Output of a DFT surrogate.

ML-r2SCAN run on TaIr4Al5 (P4/mmm) finished: modulus of elasticity in shear = 131 GPa
ML-r2SCAN run on CaGa3Si6Ni51 (P4/mmm) finished: modulus of elasticity in shear = 96 GPa
ML-r2SCAN run on TlEuMo2O8 (P4/nnc) finished: modulus of elasticity in shear = 26.9 GPa
ML-r2SCAN run on TiMn3 (P3m1) finished: modulus of elasticity in shear = 75 GPa